| compound | symmetry | system | method | remark | result |
|---|---|---|---|---|---|
| NbZr₃N₄ | Pm3̄m | - | ML-DFT (PBEsol) | - | phonon-limited resistivity at 300 K 16.8 μΩ cm |
| Zr-Ta-O glass (cation ratio Zr:Ta = 56:44) | - | - | ML-r2SCAN with HSE06's shift | a learned potential made the glass; this method failed a lab check | predicted Tauc gap 4.81 eV |
| InNb₂S₄(1 0 0) surface | Imm2 | - | ML-r2SCAN meta-GGA | - | work function 4.61 eV |
| H-terminated diamond (111) contacted by Y | - | - | ML-r2SCAN with HSE06 band edges | this method failed a lab check | electron barrier 3.68 eV |
| KLa(O₂)₂ | C2/m | - | ML-r2SCAN+U+rVV10 | - | bulk modulus 66 GPa |
| amorphous Al38Si36B19Mg7 oxide | - | - | ML-r2SCAN meta-GGA | a learned potential made the glass | static dielectric constant 5.47 |
| diamond (111) contacted by HfSi₂ | - | - | ML-r2SCAN meta-GGA | - | interface energy 2.68 J/m² |
| Sr2ZrTiO6 | R3m | Er on Zr's site | ML-HSE06 hybrid DFT | further charges may be stable; 4f levels left out | transition level above valence band (0/-1) 0.56 eV |
| AlN (0001) contacted by CaAu₅ | - | - | ML-r2SCAN with HSE06 band edges | this method failed a lab check | electron barrier 2.48 eV |
| P42/mnm TaO2(110) on Pnma TiSi(001) | - | - | ML-r2SCAN+rVV10 | this method failed a lab check | work of separation 1.80 J/m² |
| NaAgCdSe₂(2 0 3̄) surface | P2/m | from the bulk band edges | ML-HSE06 hybrid DFT | - | ionization energy 5.17 eV |
| glassy cobalt-boron (71 at.% Co and 29 at.% B) | - | - | ML-r2SCAN meta-GGA | a learned potential made the glass | density 8.13 g/cm³ |
| Mn₁₀Zn₂C₂N₃ | Pmn2₁ | - | ML-r2SCAN meta-GGA | - | predicted band gap 0.00 eV |
| Si-La-Y-O glass (cation ratio Si:La:Y = 41:33:26) | - | - | ML-r2SCAN meta-GGA | a learned potential made the glass | formation energy -3.45 eV/atom |
| TiCoPtGa(0 0 1) surface | I4̄m2 | - | ML-r2SCAN meta-GGA | - | work function 4.42 eV |
| P43212 ZnP2(001) on Pm-3m BaSnO3(100) | - | - | ML-r2SCAN+rVV10 with HSE06 band edges | - | valence offset (film less substrate) 1.81 eV |
| NdTaCrB₆ | Pbam | - | ML-r2SCAN meta-GGA | - | bulk modulus 225 GPa |
| AlGaSb₂ (001) contacted by Zr₃Cu₄Si₂ | - | - | ML-r2SCAN meta-GGA | - | interface energy 0.65 J/m² |
| Cd4Ga3Te3P5Se12 | P-1 | - | ML-r2SCAN and r2SCAN+rVV10 | - | static dielectric constant 10.8 |
| TlBiGe₂Te₆(0001) surface | R3 | from the bulk band edges | ML-r2SCAN+rVV10 | - | ionization energy 4.97 eV |
| a-SiO₂/a-HfO₂ interface with YO_x interlayer (Y dose 3.6×10¹⁴ cm⁻²) | - | - | ML-r2SCAN meta-GGA | a learned potential made the glass; this method failed a lab check; the HfO2 is largely crystalline | threshold shift -0.389 V |
| MgNb₂O₆(1 3 3̄) surface | P2₁/c | from the bulk band edges | ML-r2SCAN meta-GGA | - | ionization energy 8.02 eV |
| Sr₅Mo₂N₇ | P1̄ | carbon-on-nitrogen substitution (C_{N}), in the growth limit that most favours this defect | ML-r2SCAN with HSE06 band edges | further charges may be stable | formation energy with Fermi level in mid gap 0.84 eV |
| Ca₇Cd₂SO₁₂ | Cmc2₁ | - | ML-G0W0 with spin-orbit coupling | - | predicted band gap 4.45 eV |